In0.125Ga0.875As0.125Sb0.875/Hg0.375Zn0.25Cd0.375S0.75Te0.25, strained to GaSb (001) was studied in ML-HSE06 with spin–orbit coupling (remark: this method failed a lab check), where its valence band offset ΔE_v (positive if lower in Hg0.375Zn0.25Cd0.375S0.75Te0.25) equals 0.9 eV.
Within ML-HSE06 with spin–orbit coupling, InAsP (43.75% P)/InGaSb (6.25% In), strained to InAs (001) (remark: this method failed a lab check) is found to have a valence band offset ΔE_v (positive if lower in In0.0625Ga0.9375Sb) of -0.7 eV.
In0.25Al0.6875Ga0.0625N/InAlN (31.25% In), strained to GaN (10−10) was studied in ML-HSE06 with spin–orbit coupling (remark: this method failed a lab check), where its valence band offset ΔE_v (positive if lower in In0.3125Al0.6875N) equals -0.2 eV.
Bi/SiGe (87.5% Ge), strained to GaP (001) was studied in ML-HSE06 with spin–orbit coupling (remark: this method failed a lab check), where its valence band offset ΔE_v (positive if lower in Si0.125Ge0.875) equals 0.8 eV.
InGaAs (43.75% In)/In0.125Al0.1875Ga0.6875Sb, strained to InSb (001) was studied in ML-HSE06 with spin–orbit coupling (remark: this method failed a lab check), where its valence band offset ΔE_v (positive if lower in In0.125Al0.1875Ga0.6875Sb) equals -0.1 eV.
Within ML-HSE06 with spin–orbit coupling, AlGaP (12.5% Al)/InGaP (12.5% In), strained to In0.375Al0.625As (001) (remark: this method failed a lab check) is found to have a valence band offset ΔE_v (positive if lower in In0.125Ga0.875P) of 0.0 eV.
AlAs/Al0.6875Ga0.3125As0.6875Sb0.3125, strained to GaAs (001) was studied in ML-HSE06 with spin–orbit coupling (remark: this method failed a lab check), where its valence band offset ΔE_v (positive if lower in Al0.6875Ga0.3125As0.6875Sb0.3125) equals -0.8 eV.
Within ML-HSE06 with spin–orbit coupling, AlGaAs (93.75% Al)/MgSe, strained to ZnTe (001) (remark: this method failed a lab check) is found to have a valence band offset ΔE_v (positive if lower in MgSe) of 1.6 eV.
Within ML-HSE06 with spin–orbit coupling, InAsP (75% P)/AlAsSb (50% Sb), strained to InP (110) (remark: this method failed a lab check) is found to have a valence band offset ΔE_v (positive if lower in AlAs0.5Sb0.5) of -0.2 eV.
Within ML-HSE06 with spin–orbit coupling, Al0.625Ga0.375As0.4375P0.5625/In0.6875Ga0.3125P on GaAs(001) (remark: this method failed a lab check) is found to have a valence band offset ΔE_v (positive if lower in In0.6875Ga0.3125P) of -0.1 eV.
SiGe (50% Ge)/Ge, strained to GaAs (110) was studied in ML-HSE06 with spin–orbit coupling (remark: this method failed a lab check), where its valence band offset ΔE_v (positive if lower in Ge) equals -0.3 eV.
Within ML-HSE06 with spin–orbit coupling, In0.3125Al0.625Ga0.0625P/GaAs, strained to Al0.875Ga0.125As (001) (remark: this method failed a lab check) is found to have a valence band offset ΔE_v (positive if lower in GaAs) of -0.8 eV.
Within ML-HSE06 with spin–orbit coupling, AlGaN (6.25% Al)/In0.1875Al0.125Ga0.6875N, strained to Al0.5625Ga0.4375N (0001) (remark: this method failed a lab check) is found to have a valence band offset ΔE_v (positive if lower in In0.1875Al0.125Ga0.6875N) of -0.2 eV.
Within ML-HSE06 with spin–orbit coupling, Ge/Al0.25Ga0.75P0.6875Sb0.3125, strained to In0.25Ga0.75P (110) (remark: this method failed a lab check) is found to have a valence band offset ΔE_v (positive if lower in Al0.25Ga0.75P0.6875Sb0.3125) of 0.6 eV.
Within ML-HSE06 with spin–orbit coupling, In0.5Ga0.5As0.9375Sb0.0625/Cd0.8125Mg0.1875S on InP(001) (remark: this method failed a lab check) is found to have a valence band offset ΔE_v (positive if lower in Cd0.8125Mg0.1875S) of 1.6 eV.
In0.5Ga0.5P/Al0.1875Ga0.8125As0.75Sb0.25 on GaAs(001) was studied in ML-HSE06 with spin–orbit coupling (remark: this method failed a lab check), where its valence band offset ΔE_v (positive if lower in Al0.1875Ga0.8125As0.75Sb0.25) equals -0.8 eV.